Estimates, from a fitted model

# ML-estimated bandgap [electron-volts]; ML-estimated Debye temperature Θ_D [K]; ML-estimated highest phonon frequency [cm⁻¹]
Sb2.11As0.89S2 is 1.01, 220, 310
NaGdTe2 is 2.13, 190, 160
Ca₃Er₄O₉ is 5.64, 410, 670
V0.5Sc1.5CrS4 is 0.97, 360, 400
DyVS2 is 0.67, 310, 350
Na₆Ta₂Bi₂Te₁₁ is 0.73, 140, 220
Y₀.₂NdB₀.₈MoO₆ is 3.61, 390, 1200
Zr₁.₈Hf₀.₂SN₂ is 2.77, 490, 630
Se0.9S0.1O3 is 4.14, 240, 1200
Cs₂Ni₃Te₄ is 0.71, 130, 240
Zn0.4Mn0.6Ga2Se4 is 2.45, 240, 280
Se₀.₈₂Te₀.₁₈ is 1.47, 160, 230
Ba₄Al₂Te₂S₅ is 2.77, 220, 470
Cs₂BaSr₂O₄ is 3.67, 220, 440
MoNI₀.₀₅Cl₂.₉₅ is 1.84, 150, 970
N₂Br₃ is 2.49, 120, 1100
Cu₀.₈₄Zn₂.₁₆InS₄ is 2.18, 300, 340
Cu₆PSe₅Cl is 1.71, 230, 410
Sm2CdBaO6 is 3.78, 350, 640
Cu₁.₅₆Ni₀.₄₄O is 2.28, 230, 580
Ba₃DyS₄Br is 3.32, 230, 320
Zn₃Si₂O₇ is 5.60, 460, 1000
Cs2Cd8FeAs7 is 0.68, 180, 240
Ba₃GaO₄Cl (I4/mcm) is 4.80, 290, 650